Machine-learning estimates, not calculations

Formula, Functional, Remark, Work of separation W_sep [J m-2]
cubic LaSe(100)/cubic ScSb(100), surrogate r2SCAN+rVV10, -, 1.4
P42/m PdS(110) on I4/mmm Ba2PbO4(110), surrogate r2SCAN+rVV10, -, 0.76
monoclinic Ta₂Se₃(101̄)/tetragonal NbTe₄(100), surrogate r2SCAN+rVV10, -, 0.36
orthorhombic CuTe(001)/cubic BaO(100), surrogate r2SCAN+rVV10, this method failed a lab check: work of separation, 0.34
film of Ni(111) on Mo-terminated SrMoO₃(001), surrogate r2SCAN+rVV10, "this method has passed no lab check, and failed one on pairs that react", 2.48
hexagonal Ti₂AlC(0001)/monoclinic Sc₂Si₂O₇(110), surrogate r2SCAN+rVV10, this method failed a lab check: work of separation, 2.04
Fm-3m TbAs(100) on P63/mmc AuSn(10-11), surrogate r2SCAN+rVV10, -, 1.18
cubic NbFeSb(110)/tetragonal Cu₂CdSiTe₄(110), surrogate r2SCAN+rVV10, -, 1.63
cubic InAs(110)/monoclinic SrSiO₃(111̄), surrogate r2SCAN+rVV10, -, 0.63
cubic Rh(111)/tetragonal VNi₃(001), surrogate r2SCAN+rVV10, -, 5.71
Pm-3m SrHg(110) on Pbca ZnSb(100), surrogate r2SCAN+rVV10, this method failed a lab check: work of separation, 1.04
tetragonal In(001)/orthorhombic Pt₂Ge₃(201), surrogate r2SCAN+rVV10, -, 1.67